ML-HSE06 hybrid DFT gives Al1 B1 Ni1 O4 in Pnma an estimated energy band gap of 5.62 eV.
ML-r2SCAN+rVV10 gives monolayer MoSi2N4 on Td-MoTe2 an unrelaxed work of adhesion of 0.27 J/m².
ML-r2SCAN meta-GGA predicts that Ni1 Rh1 Sr2 in R3m has an estimated energy band gap of 0.00 eV.
ML-r2SCAN meta-GGA predicts that a Vac_N^0 center in Mn1 N4 Sr3 in Pmn21 (N-rich conditions) has a defect formation energy of 0.96 eV.
ML-HSE06 hybrid DFT gives the (100) surface of Li4CoFeS4 in I213 (from the bulk band edges) an ionisation energy of 5.35 eV.
ML-r2SCAN+rVV10 predicts that SnS2 monolayer on a Ru(10-11) electrode has an unrelaxed work of adhesion of 7.18 J/m².
ML-r2SCAN+rVV10 predicts that CPO-27-Cu (C8H2Cu2O6) has a G-modulus of 7.8 GPa.
ML-HSE06 hybrid DFT predicts that a Vac_Zn center in Cd1 O2 Zn1 in P3m1 (remark: further charges may be stable) has a (0/−1) charge transition level above the VBM of 0.73 eV.